Estimates, from a fitted model

Table. ML-estimated band gap [eV].
VTlPbS₄: 1.4
LaBa₀.₀₂Zn₀.₉₈PO: 1.6
La₄Cd₂H₂SeO₁₂: 3.9
Cs3Dy2Cl9: 6.6
Eu₀.₉Ba₀.₁O: 1.2
BeGa₂O₄ (space group Pnma): 5.6
Cu₁.₂₉₅Ag₀.₅₅₅Co₀.₆₆Ba₀.₄₄SnS₄.₁: 1.2
Sr4Ti4.75Mn0.25Si4O22: 3.2
RbGeCl2.7Br0.3 (space group P21/m): 3.6
Mo0.26W0.74S0.53Se1.47: 1.7
SrSe0.92S0.08: 3.8
samarium trihydride (SmH₃): 2.5
Li₀.₄Na₀.₆BiO₂: 2.6
Ni₆Pb₆O₂₄H₁₂: 2.0
CsGaI₃ (space group C2/m): 2.4
ScZnGaSe₄: 2.0